Estimated by a model fitted to DFT

Fm-3m Cs2TeCl6(111) on P21/m V2O5(001) by estimated r2SCAN+rVV10 -> interfacial work of separation 0.21 J/m2
P6_3mc CdS (0001)A deposited on R-3m Bi2GeTe4 (0001) by estimated r2SCAN+rVV10 -> interfacial work of separation 0.26 J/m2
P6_3/mmc Ti (10-10) deposited on Pm-3m Pd3Sn (111) by estimated r2SCAN+rVV10 -> interfacial work of separation 3.92 J/m2
Pt3Sn(111) on GeO2(110) (rutile structure) by estimated r2SCAN+rVV10 (remark: this method failed a lab check: a work of adhesion's change between two substrates) -> interfacial work of separation 0.86 J/m2
P6_3mc ZnO (11-20) deposited on Pnma LaInO3 (110) by estimated r2SCAN+rVV10 -> interfacial work of separation 1.63 J/m2
Pm-3m Po (100) deposited on Pm-3m YbPd (110) by estimated r2SCAN+rVV10 -> interfacial work of separation 1.81 J/m2
Fd-3m LaPt2 (111) deposited on P6_3/m Ti3Se4 (10-10) by estimated r2SCAN+rVV10 -> interfacial work of separation 2.18 J/m2
P6_3/mmc Nb4AlC3 (0001) deposited on Im-3m Li (100) by estimated r2SCAN+rVV10 -> interfacial work of separation 1.97 J/m2
R-3c Zr3O(10-11) on P-3m1 NiTe2(0001) by estimated r2SCAN+rVV10 -> interfacial work of separation 2.44 J/m2
Pnma HfSi (001) deposited on Im-3m Na (110) by estimated r2SCAN+rVV10 -> interfacial work of separation 1.06 J/m2
I4/mmm Y2BiO2 (103) deposited on Fm-3m HfC (100) by estimated r2SCAN+rVV10 -> interfacial work of separation 1.49 J/m2
P-3m1 MgBe2N2 (10-11) deposited on Fm-3m PbS (100) by estimated r2SCAN+rVV10 -> interfacial work of separation 0.42 J/m2